Properties predicted by machine learning for possibly hypothetical materials

We ran ML-r2SCAN, quasi-harmonic to first order on MgIr$_4$Ga$_3$ in R$\bar{3}$m, No. 166 and found that its mean linear thermal expansion at 300 K by r2SCAN is 8.9 10⁻⁶/K.
When the (11-22) surface of MgS in P63/mmc is calculated with ML-r2SCAN+rVV10, the surface energy is 0.98 J/m2.
We ran ML-r2SCAN on Co$_2$AlNb$_9$N$_{12}$ in P$\bar{1}$, No. 2 and found that its bulk modulus is 283 GPa.
We ran ML-r2SCAN+rVV10 with HSE06 band edges on the Cu(100)/ML SnS$_2$ contact (remark: this method failed a lab check) and found that its electron barrier is 0.47 eV.